amorphous Si-Zn-O (cation ratio Si:Zn = 88:12) was studied in ML-r2SCAN+rVV10 (remark: a learned potential made the glass), where its density equals 2.44 g/cc.
amorphous zinc silicon germanium oxide (Zn0.51Si0.27Ge0.22O1.49) was studied in ML-r2SCAN+rVV10 (remark: a learned potential made the glass), where its density equals 4.22 g/cc.
amorphous tin titanium gallium oxide (Sn0.6Ti0.26Ga0.14O1.93) was studied in ML-r2SCAN+rVV10 (remark: a learned potential made the glass), where its density equals 5.82 g/cc.
amorphous aluminum silicon boron germanium oxide (Al0.37Si0.26B0.18Ge0.19O1.725) was studied in ML-r2SCAN+rVV10 (remark: a learned potential made the glass), where its density equals 2.79 g/cc.